Predictions of a model fitted to DFT for possibly hypothetical materials (not first-principles results)

LaGaO3(100)/chalcopyrite CuBTe2(110) | ML-r²SCAN+rVV10 (remark: this method failed a lab check) | work of separation per unit area: 1.0 J/m^2